| Crystal | Symmetry | Theory | Remark | Result |
|---|---|---|---|---|
| CuPd(110) on Ta2C(0001) (anti-CdI2 structure) | - | ML-r2SCAN+rVV10 | this method failed a lab check | interfacial cleavage energy 4.9 J/m^2 |
| K2PoBr4Cl2 | C2/c | ML-r2SCAN+rVV10 | - | electron band mass 0.8 m_0 |